{"compound": "TiRhPt4", "space_group": "C2/m", "method": "ML-r2SCAN", "resistivity ρ at 300 K [μΩ·cm]": 19.8}
{"compound": "Ti-Cr-Pt-Rh compound TiCrPt9Rh", "space_group": "#12", "method": "ML-r2SCAN", "G-modulus [GPa]": 97}
{"compound": "SrN2O6 (10-11)", "space_group": "#162", "method": "ML-r2SCAN", "ionization potential [eV]": 7.31}
{"compound": "β-AlxIn1−xGaO3 (x = 0.75)/β-Al0.75In0.5Ga0.75O3, pseudomorphic on β-In0.25Ga1.75O3(010)", "method": "an ML model of a dielectric-dependent hybrid with spin–orbit coupling", "remark": "this method failed a lab check", "conduction band lineup (second layer measured from the first layer) [eV]": -0.48}